Crystal; Symmetry; System; Theory; Remark; Result
Ti5Zr3Hf2O20; R-3m, no. 166; -; ML-r2SCAN+U; -; predicted band-gap energy 3.05 eV
HfSrLi2O4; P-1, no. 2; -; ML-DFT-HSE06; -; electronic part of the relative permittivity (ε_el) 3.36
glassy lanthanum aluminum oxynitride (Al/(La+Al) = 0.16, N/(N+O) = 0.48); -; -; ML-r2SCAN+rVV10; a learned potential made the glass; E_form -2.49 eV atom⁻¹
Ti3AlN(100) [Pm-3m]/InF3(01-12) [R-3c] stack; -; -; ML-r2SCAN+rVV10 with HSE06 band edges; this method failed a lab check; n-type SBH 0.21 eV
AlCa3Na3P4; P-3m1, no. 164; temperature: 300; ML-DFT-r2SCAN; -; Tr(κ_L)/3 of the isotopically pure material at 300 K (BTE, r2SCAN functional) 1.82 W/m-K
In2Co5Ca; Immm, no. 71; -; ML-DFT-r2SCAN; -; ΔH_f 0.05 eV atom⁻¹
Sn8Zn7AlAs8; R-3m, no. 166; -; ML-r2SCAN+rVV10; -; predicted band-gap energy 0.00 eV
InAs0.1875P0.8125/In0.875Ga0.125As0.4375P0.5625 (substrate: InP(110)); -; -; ML-HSE06 with spin–orbit coupling; this method failed a lab check; valence band step from In0.875Ga0.125As0.4375P0.5625 to InAs0.1875P0.8125 -0.12 eV
NbZnO3F; P-1, no. 2; at 300 K; ML-DFT-r2SCAN; -; κ_L (isotopically pure) 3.21 W/m-K
YNi/AlAs(110) interface; -; -; ML-DFT-r2SCAN; -; interfacial energy -0.79 J/m2
Ba2SrAl2N4; Fmmm; -; ML-DFT-r2SCAN; -; effective mass of a hole (m*_h) 1.29 mₑ
amorphous Te48Bi33Pb13Ti6 oxide; -; -; ML-r2SCAN+rVV10; a learned potential made the glass; dens. 6.86 g/cm3
VNi3/AlGaN2(000-1) interface; -; -; ML-DFT-r2SCAN; -; interfacial energy 2.02 J/m2
CaTl2S4; P21/c; (100) surface; ML-DFT-r2SCAN; -; ionization energy 5.94 eV
SiNiP3O2F11; C2/c; -; ML-r2SCAN+rVV10; -; shear modulus 8.9 GPa
PtTe2/AlGaN2(0001) interface; -; -; ML-DFT-r2SCAN; -; interfacial energy 1.43 J/m2